Within ML-r2SCAN, a (11-20)-oriented surface of rhombohedral O12 Pb6 Te1 (R-3) is found to have an ionization energy of 5.17 eV. The (101) surface of Li2Zn2GaAlAs4 (I-42m) was studied in ML-r2SCAN, where its ionization energy equals 4.39 eV. Within ML-r2SCAN+rVV10, a (001)-oriented surface of orthorhombic O1 P3 Sr3 Ta1 (Pnma) is found to have an ionization energy of 3.91 eV. Within ML-r2SCAN, a (01-18)-oriented surface of rhombohedral diantimony tritelluride (Sb2Te3) (R-3m) is found to have an ionization energy of 4.85 eV. Within ML-r2SCAN, the (010) surface of Mg2Si5O12 (I222) is found to have an ionization energy of 7.14 eV. Within ML-r2SCAN+rVV10, a (10-1)-oriented surface of triclinic O5 Sc2 Sn1 (P-1) is found to have an ionization energy of 6.40 eV. A (001)-oriented surface of orthorhombic Cu3 Rb1 S5 Y2 (Cmcm) was studied in ML-r2SCAN, where its ionization energy equals 3.79 eV. Within ML-r2SCAN, a (211)-oriented surface of tetragonal Eu1 Ge2 N4 Sr1 (I-4) is found to have an ionization energy of 2.34 eV. A (010)-oriented surface of orthorhombic Ag1 Ca1 Te3 Y1 (Cmcm) was studied in ML-r2SCAN+rVV10, where its ionization energy equals 3.89 eV. A (010)-oriented surface of orthorhombic manganese(II) tantalate (MnTa2O6) (Pmc21) was studied in ML-r2SCAN, where its ionization energy equals 5.94 eV. Within ML-r2SCAN+rVV10, the (0001) surface of Tl6Se2O (R-3) is found to have an ionization energy of 4.40 eV. A (01-14)-oriented surface of trigonal O2 Pb2 Ra1 Te1 (P-3m1) was studied in ML-r2SCAN+rVV10, where its ionization energy equals 3.97 eV. A (01-18)-oriented surface of rhombohedral tristrontium phosphate (Sr3(PO4)2) (R-3m) was studied in ML-r2SCAN+rVV10, where its ionization energy equals 6.28 eV. Within ML-r2SCAN, a (100)-oriented surface of monoclinic C8H10N4O2 (P21/c) is found to have an ionization energy of 5.33 eV. A (010)-oriented surface of monoclinic Be1 Ni1 S4 (P21/c) was studied in ML-r2SCAN, where its ionization energy equals 5.23 eV. Within ML-r2SCAN+rVV10, a (20-1)-oriented surface of monoclinic H3 Li1 O6 Th2 (P21/c) is found to have an ionization energy of 5.83 eV.